In place of calculations or measurements, all entries below give a machine-learned model's estimate of what the named method would yield. Some random noise has been added.

Q: What is the ML-HSE06 binding energy (cost of moving the two defects far apart, all species neutral) for a single vanadium interstitial as a nearest neighbour of the Se-on-Si substitution in SiGe, ordered as zinc blende (the real alloy is random)? A: about 0.9 eV.
The entry for the amorphous Al0.6Si0.4O1.7/Si(001) heterointerface hosting the Ti_i defect (remark: an idealized interface; a learned potential made the glass) records the ML-r2SCAN interface segregation energy as 0.0 eV.
For a film of Pd(001) on SnO2(110) (rutile structure) with 9.3e14 atoms/cm² of Ti at the interface (remark: not checked against measurements), ML-r2SCAN gives the relaxed film-substrate work of separation as 2.4 J/m2.
Here the defect-pair binding energy (all species neutral, positive for attraction) for the first-neighbour pair formed by the Ta_Zr substitutional defect and one Fe atom in an interstitial position in Hf0.5Zr0.5O2 in hafnia's polar orthorhombic form, with Hf and Zr in alternate (001) planes is given by ML-HSE06 as 0.4 eV.
With ML-HSE06, the capture energy (drop in energy on adding one neutral interstitial to the neutral cluster) for the Te2V complex in Ge with F at an interstitial site attached is about 1.4 eV.
When H at a site normally held by O with one As atom in place of a host O atom as its nearest neighbour in quartz-type GeO2 is treated with ML-HSE06, the neutral-state binding energy is about 0.6 eV.
In this work, the defect-pair binding energy for an extra Pd atom between lattice sites next to the C-on-Si substitution in SiGe, ordered as zinc blende (the real alloy is random) (remark: all defects neutral) at the ML-HSE06 level is about 0.36 eV.
